Estimates, from a fitted model

For each compound: ML-estimated atomic volume Ω [Å³]; ML-estimated melting point T_m [K]; ML-estimated formation enthalpy [eV/atom]; ML-estimated Debye temperature [K]; ML-estimated bulk modulus [gigapascals]
CsCoSO4F (Pna21): 16.17 960 -1.92 290 32.4
Pb₆H₄O₇Ba (#2): 16.97 860 -1.17 170 30.8
CoAu: 14.13 1400 0.10 250 169
intermetallic ZrPdCu₂: 14.82 1400 -0.40 290 140
K2Sr3Zn2P6O21: 14.03 1300 -2.78 390 51
cesium aluminum sulfide (CsAlS₂) (#15): 30.0 1300 -1.60 180 19.6
Zr3Ni0.1Pt2.9Sb4: 20.3 1800 -0.93 270 133
intermetallic Sr₇Al₁₃: 25.0 1300 -0.28 350 49.8